## GaInS₄Sn₂ (102) in I4̄
ML-r²SCAN results
filled surface states above valence top: 0.165 eV

## CoCu₂Se₄Si (101) in I4̄2m
ML-r²SCAN results
filled surface states above valence top: 0.134 eV